ML estimates for known or invented materials (not calculations).

## orthorhombic Sc$_4$Al$_2$N (Cmmm), (041)-oriented surface
ML-DFT-PBEsol results
surface energy γ: 1.5 J m⁻²

## CuGa3Co5 (P21/m), (001) surface
ML-r²SCAN+U+rVV10 results
surface energy γ: 1.9 J m⁻²

## orthorhombic Ca$_2$CdSe$_3$ (Pnma), (001)-oriented surface
ML-r²SCAN+rVV10 results
surface energy γ: 0.6 J m⁻²

## orthorhombic Co$_3$GaSn$_2$ (Fmm2), (113)-oriented surface
ML-DFT-PBEsol results
surface energy γ: 1.4 J m⁻²

## hexagonal NaAlNH (P6$_3$mc), (10$\bar{1}$0)-oriented surface
ML-DFT-r2SCAN results
surface energy γ: 0.9 J m⁻²

## TaTe (I41md), (110) surface
ML-r²SCAN+rVV10 results
surface energy γ: 0.5 J m⁻²

## triclinic La$_2$IrMnO$_6$ (P1), (1$\bar{1}$0)-oriented surface
ML-DFT-r2SCAN results
surface energy γ: 1.2 J m⁻²

## MnFe3NiAl5 (R3m), (11-20) surface
ML-DFT-r2SCAN results
surface energy γ: 1.8 J m⁻²

## LiPdAl2 (Fm-3m), (331) surface
ML-DFT-r2SCAN results
surface energy γ: 1.3 J m⁻²

## triclinic CaGd$_2$V$_2$Bi$_2$O$_{12}$ (P1), (1$\bar{1}$0)-oriented surface
ML-r²SCAN+rVV10 results
surface energy γ: 0.9 J m⁻²

## tetragonal PrOs$_4$B$_4$ (P4$_2$/n), (211)-oriented surface
ML-DFT-r2SCAN results
surface energy γ: 2.3 J m⁻²

## cubic ZnAl$_6$SiP$_8$ (F$\bar{4}$3m), (311)-oriented surface
ML-DFT-r2SCAN results
surface energy γ: 1.2 J m⁻²